At the ML-r2SCAN meta-GGA level, the amorphous SiO2–CoIn interface (remark: a learned potential made the glass; this method failed a lab check) shows a Φ_m,eff of 4.09 eV.